Properties predicted by machine learning for known or invented materials:

Task: estimate the ML-HSE06 + spin-orbit coupling result for the junction between In0.375Ga0.625As and GaAs0.5625Sb0.4375, strained to GaSb (001) (remark: this method failed a lab check).
Answer: CBO (GaAs0.5625Sb0.4375 − In0.375Ga0.625As) 0.33 eV

Q: What does ML-HSE06 + spin-orbit coupling give for the junction between Ge0.875Sn0.125 and In0.375Ga0.625P, strained to GaAs (110) (remark: this method failed a lab check)?
A: The CBO (In0.375Ga0.625P − Ge0.875Sn0.125) is 0.43 eV.

Q: What does ML-HSE06 + spin-orbit coupling give for AlSb/In0.9375Ga0.0625As on GaSb(001) (remark: this method failed a lab check)?
A: The CBO (In0.9375Ga0.0625As − AlSb) is -1.41 eV.

Task: estimate the ML-HSE06 + spin-orbit coupling result for the junction between Al0.4375Ga0.5625Sb and In0.125Ga0.875As, strained to GaAs (001) (remark: this method failed a lab check).
Answer: CBO (In0.125Ga0.875As − Al0.4375Ga0.5625Sb) -0.21 eV

Q: What does ML-HSE06 + spin-orbit coupling give for the junction between Zn0.1875Cd0.8125S and InP, strained to InP (110) (remark: this method failed a lab check)?
A: The CBO (InP − Zn0.1875Cd0.8125S) is 0.16 eV.

Q: What does ML-HSE06 + spin-orbit coupling give for the junction between Si0.375Ge0.625 and GaAs0.4375Sb0.5625, strained to Si0.5Ge0.5 (001) (remark: this method failed a lab check)?
A: The CBO (GaAs0.4375Sb0.5625 − Si0.375Ge0.625) is 0.16 eV.

Q: What does ML-HSE06 + spin-orbit coupling give for the junction between MgS and In0.125Ga0.875As, strained to In0.03Al0.97P (110) (remark: this method failed a lab check)?
A: The CBO (In0.125Ga0.875As − MgS) is -0.48 eV.

Q: What does ML-HSE06 + spin-orbit coupling give for the junction between Zn0.125Cd0.875S0.25Se0.75 and In0.625Al0.1875Ga0.1875As0.125Sb0.875, strained to AlSb (001) (remark: this method failed a lab check)?
A: The CBO (In0.625Al0.1875Ga0.1875As0.125Sb0.875 − Zn0.125Cd0.875S0.25Se0.75) is 0.45 eV.

Task: estimate the ML-HSE06 + spin-orbit coupling result for the junction between Hg0.6875Cd0.3125Te and Hg0.375Cd0.625Te, strained to Zn0.4375Mg0.5625Te (110) (remark: this method failed a lab check).
Answer: CBO (Hg0.375Cd0.625Te − Hg0.6875Cd0.3125Te) 0.36 eV

Task: estimate the ML-HSE06 + spin-orbit coupling result for the junction between Al0.75Ga0.25Sb and Al0.125Ga0.875Sb, strained to InP (001) (remark: this method failed a lab check).
Answer: CBO (Al0.125Ga0.875Sb − Al0.75Ga0.25Sb) 0.04 eV

Task: estimate the ML-HSE06 + spin-orbit coupling result for the junction between In0.8125Ga0.1875As and In0.1875Al0.8125As0.4375Sb0.5625, strained to GaSb (001) (remark: this method failed a lab check).
Answer: CBO (In0.1875Al0.8125As0.4375Sb0.5625 − In0.8125Ga0.1875As) 1.23 eV

Q: What does ML-HSE06 + spin-orbit coupling give for the junction between AlSb and In0.75Al0.25Sb, strained to In0.625Al0.375Sb (001) (remark: this method failed a lab check)?
A: The CBO (In0.75Al0.25Sb − AlSb) is -0.37 eV.

Task: estimate the ML-HSE06 + spin-orbit coupling result for the junction between In0.5Al0.125Ga0.375As and Al0.3125Ga0.6875As0.9375Sb0.0625, strained to In0.25Ga0.75As (001) (remark: this method failed a lab check).
Answer: CBO (Al0.3125Ga0.6875As0.9375Sb0.0625 − In0.5Al0.125Ga0.375As) 0.42 eV

Q: What does ML-HSE06 + spin-orbit coupling give for the junction between In0.9375Al0.0625P and Al0.1875Ga0.8125As0.875P0.125, strained to InP (001) (remark: this method failed a lab check)?
A: The CBO (Al0.1875Ga0.8125As0.875P0.125 − In0.9375Al0.0625P) is 0.04 eV.

Task: estimate the ML-HSE06 + spin-orbit coupling result for In0.3125Ga0.6875P/Al0.3125Ga0.6875As0.625P0.25Sb0.125 on GaP(110) (remark: this method failed a lab check).
Answer: CBO (Al0.3125Ga0.6875As0.625P0.25Sb0.125 − In0.3125Ga0.6875P) -0.16 eV

Task: estimate the ML-HSE06 + spin-orbit coupling result for the junction between Hg0.25Cd0.5625Mg0.1875Te and Hg0.125Cd0.875Te, strained to Cd0.5Mg0.5Te (001) (remark: this method failed a lab check).
Answer: CBO (Hg0.125Cd0.875Te − Hg0.25Cd0.5625Mg0.1875Te) 0.00 eV

Q: What does ML-HSE06 + spin-orbit coupling give for the junction between In0.8125Ga0.1875As0.875P0.125 and In0.0625Al0.25Ga0.6875Sb, strained to Al0.3125Ga0.6875Sb (001) (remark: this method failed a lab check)?
A: The CBO (In0.0625Al0.25Ga0.6875Sb − In0.8125Ga0.1875As0.875P0.125) is 1.02 eV.

Q: What does ML-HSE06 + spin-orbit coupling give for the junction between ZnS0.6875Te0.3125 and ZnS0.1875Se0.8125, strained to GaAs (110) (remark: this method failed a lab check)?
A: The CBO (ZnS0.1875Se0.8125 − ZnS0.6875Te0.3125) is -0.02 eV.

Task: estimate the ML-HSE06 + spin-orbit coupling result for the junction between Hg0.0625Zn0.125Cd0.8125S0.5Se0.1875Te0.3125 and In0.1875Ga0.8125As, strained to InP (001) (remark: this method failed a lab check).
Answer: CBO (In0.1875Ga0.8125As − Hg0.0625Zn0.125Cd0.8125S0.5Se0.1875Te0.3125) -0.02 eV

Q: What does ML-HSE06 + spin-orbit coupling give for the junction between In0.625Al0.375As0.5625Sb0.4375 and In0.0625Ga0.9375Sb, strained to In0.125Al0.875Sb (110) (remark: this method failed a lab check)?
A: The CBO (In0.0625Ga0.9375Sb − In0.625Al0.375As0.5625Sb0.4375) is 0.15 eV.

Task: estimate the ML-HSE06 + spin-orbit coupling result for the junction between In0.0625Al0.125Ga0.8125N and Mg0.25Zn0.75O, strained to GaN (10−10) (remark: this method failed a lab check).
Answer: CBO (Mg0.25Zn0.75O − In0.0625Al0.125Ga0.8125N) -0.02 eV

Task: estimate the ML-HSE06 + spin-orbit coupling result for AlAs0.875P0.125/Al0.625Ga0.375As on GaAs(001) (remark: this method failed a lab check).
Answer: CBO (Al0.625Ga0.375As − AlAs0.875P0.125) 0.26 eV

Q: What does ML-HSE06 + spin-orbit coupling give for the junction between ZnS0.5Te0.5 and AlAs0.75P0.25, strained to GaAs (001) (remark: this method failed a lab check)?
A: The CBO (AlAs0.75P0.25 − ZnS0.5Te0.5) is -0.35 eV.

Q: What does ML-HSE06 + spin-orbit coupling give for the junction between In0.25Ga0.75Sb and In0.6875Ga0.3125P0.875Sb0.125, strained to InP (110) (remark: this method failed a lab check)?
A: The CBO (In0.6875Ga0.3125P0.875Sb0.125 − In0.25Ga0.75Sb) is -0.27 eV.